ML estimates:

Compound & Space group & System & Theory & Result \\
\hline
(001) K2ScCrO4 surface & P2/m & from the bulk band edges & ML-r2SCAN+U & E_vac − E_VBM 1.8 eV \\
Mn (manganese metal) & Fm-3m & isolated V solute atom & ML-r²SCAN & ΔH_sol (elemental solute reference) -0.3 eV \\